| Crystal | Symmetry | Functional | Result |
|---|---|---|---|
| monoclinic Ho2BeO4 | C2/m, No. 12 | ML-r²SCAN shifted to the HSE06 gap | onset of direct absorption at 10 per μm 6.87 eV |
| rhombohedral CuScSe2 | R-3c, No. 167 | ML-r2SCAN | r2SCAN gap without the coupling 0.89 eV |
| MnIn2Te2S2 | P1 | ML-r2SCAN | widest phonon gap 45 cm-1 |
| tetragonal SrCa3Sn2O8 | P4mm, No. 99 | ML-r²SCAN+U and HSE06 | largest longitudinal d 6.1 pC/N |